Approximate values: calculated results with some random noise added.

Approximate r2SCAN meta-GGA transition level above valence band (0/-1) for the (Ba_Hf + In_Hf) complex in monoclinic hafnia (remark: the host may rearrange around Ba_Hf–In_Hf(0); the host may rearrange around Ba_Hf–In_Hf(-1)): about 0.99 eV.
This section concerns the (Zn_In + F_i) complex in bixbyite indium(III) oxide (Ia-3) (remark: Zn_In–F_i(0) can rearrange into a lower defect; the host may rearrange around Zn_In–F_i(0); Zn_In–F_i can rearrange into a lower defect; F_i can rearrange into a lower defect), whose binding energy (positive if they attract) (between neutral defects) in approximate HSE06 hybrid DFT is about 0.4 eV.
Going by approximate r2SCAN meta-GGA, the upper bound on the migration barrier (within the (0 1 0) plane) for Mn interstitial migration in hafnia (Pca21, polar orthorhombic, net charge 0, unpaired electrons: 1) (remark: If the spin changes on the way, to 3 unpaired electrons, the barrier in r2SCAN could be as low as 1.61 eV; If the spin changes on the way, to 3 unpaired electrons, the barrier in HSE06 could be as low as 1.47 eV) should be 2.22 eV.
According to approximate r2SCAN meta-GGA, the binding energy (positive if they attract) (v_N(+1) + H_i(+1) → v_N–H_i(+2)) for the (V_N + H_i) complex in cubic boron nitride (remark: the atom fills the vacancy; v_N–H_i can rearrange into a lower defect; v_N can rearrange into a lower defect) equals about 3.31 eV.
In this work, the segregation energy from the bulk for In_Si in the film at the a-Ti0.33(Si,Ge)0.67/Si0.5Ge0.5 interface (sample 4, site 7, neighbors: 4 Ti, 2 Ge, 2 Si) at the approximate r2SCAN (VASP, relaxed) level is about -0.99 eV.
[approximate r2SCAN meta-GGA] The energy relative to the main interface site (in place of Si, in the interior of Si0.75Ge0.25) for Sn in place of Ge or Si at the interface of Si0.75Ge0.25 on Si(001) (1.69×10¹⁴ per cm²) (remark: the alloy is an ordered stand-in) is about 0.0 eV.
The unrelaxed work of separation that approximate r2SCAN meta-GGA assigns to the a-Al2O3/crystalline Lu interface, with 2 interfacial O atoms per nm² (remark: a learned potential made the glass) is 4.35 J/m².
We report the approximate HSE06 hybrid DFT metastable transition level below conduction band (0/-1) for Sc on Zr's site next to Sc on Zr's site in monoclinic ZrO2 (P21/c) as 3.2 eV.
Entry for Zn on Si's site next to interstitial C in diamond cubic Si (Fd-3m) (remark: Zn_Si–C_i(0) can rearrange into a lower defect; Zn_Si–C_i(0) has rearranged away from the named sites; the host may rearrange around Zn_Si–C_i(0); Zn_Si–C_i can rearrange into a lower defect): approximate HSE06 hybrid DFT transition level above valence band (0/-1) = 1.2 eV.
With approximate HSE06 hybrid DFT, the binding energy (positive if they attract) (Fermi level at the valence band's top) for a vacancy of Mo next to a vacancy of S in 2H-MoS2 (P63/mmc) is about 2.05 eV.
The value we adopt for the approximate HSE06 hybrid DFT transition level below conduction band (0/-1) of Sr on Hf's site next to W on Hf's site in monoclinic HfO2 (P21/c) is 2.2 eV.
The valence offset (film less substrate) that approximate r2SCAN+rVV10 with HSE06 band edges assigns to P63mc CuI(11-20) on P42/nmc ZrO2(001) is about 3.86 eV.
If you need the electron barrier from the lower sheet into the upper for the PtTeS/PtTeSe vdW heterojunction, approximate r2SCAN+rVV10 with HSE06 band edges gives -0.54 eV.
Density functional theory with approximate HSE06 hybrid DFT puts the transition level below conduction band (+2/+1) for the (Ca_Al + Zn_Al) complex in alpha-aluminum oxide (remark: the host may rearrange around Ca_Al–Zn_Al(+2); the host may rearrange around Ca_Al–Zn_Al(+1)) at about 8.61 eV.
Property: hole barrier; system: a Ru(0001) [P63/mmc]/RbCl(100) [Fm-3m] Schottky contact (remark: this method failed a lab check: a barrier's change between two metals on one substrate); approximate r2SCAN+rVV10 with HSE06 band edges value: 4.34 eV.
Applied to the (Sr_Hf + W_Hf) complex in HZO (Pc, ordered alloy), approximate HSE06 hybrid DFT gives the metastable transition level above valence band (+1/0) as 0.58 eV.
Checked the approximate HSE06 hybrid DFT metastable transition level below conduction band (+2/+1) for the (S_O + Zn_Ga) complex in monoclinic gallium(III) oxide and got about 3.1 eV.
For a Σ11(113) GB in Mo with interstitial C at site 1, the approximate LDA (Quantum ESPRESSO, on a learned potential's structure) segregation energy per defect is -3.0 eV.
